Approximate values from a learned model for possibly hypothetical materials.

We ran ML-r2SCAN meta-GGA on SrMgP2O7 (C2, no. 5) and found that its effective hole mass for density of states calculations is 5 m0.

When SiSb4Se4 (P-3m1) is calculated with ML-r2SCAN+rVV10, the spectral reflectance R(λ) at 650 nm is 56 %.